In place of calculations or measurements, all entries below give a machine-learned model's estimate of what the named method would yield. Some random noise has been added.

At the ML-predicted r2SCAN level, the relaxed separation work (lower of the values for leaving the impurity on the film or on the substrate) for RuAl(110) deposited over a sheet density of 1.2e15 carbon atoms per cm² on MgAl2O4(001) (remark: not checked against measurements) is 0.1 J/m^2.
Note that the ML-predicted r2SCAN relaxed work of adhesion for the Tl(0001)/TiC(001) interface after the addition of 13.4 carbon atoms per square nanometre (remark: not checked against measurements) is about 1.3 J/m^2.
In the case of a layer of Ir(111) on a substrate of baddeleyite-type ZrO2(-111) with 6.8 atoms/nm² of zirconium sandwiched between them (remark: this method failed a lab check: a work of adhesion's change between two substrates), the relaxed work of separation (impurity left on the energetically preferred surface) from ML-predicted r²SCAN+rVV10 is about 2.4 J/m^2.
Evaluating the interfacial work of separation (both surfaces relaxed, impurity retained by the one that binds it more strongly) for the CuAu(101)/Hf-terminated HfB2(0001) junction incorporating 7.8 fluorine atoms per square nanometre (remark: this method has passed no lab check, and failed one on pairs that react) with ML-predicted r²SCAN+rVV10 gives 1.16 J/m^2.
System: W(110) on YF3(001) with 0.42 ML of silicon trapped beneath the film (remark: this method failed a lab check: a work of adhesion's change between two substrates); functional: ML-predicted r²SCAN+rVV10; film-substrate work of separation (including relaxation, with the impurity remaining on the surface where it is more stable): 0.6 J/m^2.
Note on ReB2(10-10) covered first with 6.2 hydrogen atoms per square nanometre and then with Au(001) (remark: not checked against measurements): work of separation with ML-predicted r2SCAN is 1.6 J/m^2.
Q: What is the ML-predicted r2SCAN film-substrate work of separation (including relaxation, with the impurity remaining on the surface where it is more stable) for Ag(001) deposited over 1 ML of chlorine on Mo2N(001) (remark: not checked against measurements)? A: about 1.6 J/m^2.
If you need the relaxed separation work (lower of the values for leaving the impurity on the film or on the substrate) for the interface between Bi(0001) and NiSi2(110) containing chlorine at 2.14 monolayer coverage (remark: this method has passed no lab check, and failed one on pairs that react), ML-predicted r²SCAN+rVV10 gives 0.8 J/m^2.
For reference, the ML-predicted r2SCAN separation energy per unit area (after relaxation, impurity kept on the side that minimizes the energy) for an interface holding boron at an areal density of 3.5 nm^-2 between Sn(100) and MoN(0001) (remark: not checked against measurements) is about 0.9 J/m^2.
